Task: estimate the ML-r²SCAN result for sodium hexafluorohafnate(IV) (Na2HfF6) (P-31m).
Answer: average electron effective mass 2.70 m0